Neural-network predictions for possibly hypothetical materials (not simulated directly):

compound & space group & theory & elastic shear modulus [GPa] \\
\hline
MnCu7HgSb21Au8 & P-6c2 & ML-r2SCAN & 23.1 \\
NbBi & P2/c & ML-r2SCAN & 21.1 \\
Gd3TiF13 & Cmcm & ML-r2SCAN & 35.5 \\
BaAu4In6 & P-6m2 & ML-r2SCAN & 22.7 \\